Estimates, from a fitted model

Each compound, then its ML-estimated Debye temperature [kelvin]
Ta5AlBi2 226
lanthanum silver carbide (LaAg2C) 213
HfSiRh 341
Ba2CuTe0.92Se0.08O6 341
strontium cobalt telluride (SrCoTe3) 175
YPdCa 212
BaRh2Ta2 intermetallic 196
Nb1.4Co1.6 intermetallic 396
yttrium ruthenium oxide (Y6RuO12) 472
Cu5 Ge2 Te7 220
Ge1 Mn2 N4 523
Fe1 La1 O1 S2 298
MnNb2Au intermetallic 268
terbium ruthenium boride (TbRu2B2) 354
DyV2Al4 498
V0.86Ta0.14 intermetallic 331
InNi5 intermetallic 353
Ag12 As4 Se13 124
LiBa0.6Ca0.4P 359
lanthanum indium nitride (La0.08In0.92N) 377
Sb1 Se1 Sm1 239
OsO3 381
Ce2Cu2Co intermetallic 184
copper telluride (Cu3Te4) 190